{"compound": "InGa4GeIr3Ru", "space_group": "P1, #1", "method": "ML-r2SCAN meta-GGA", "predicted band gap [eV]": 0.00}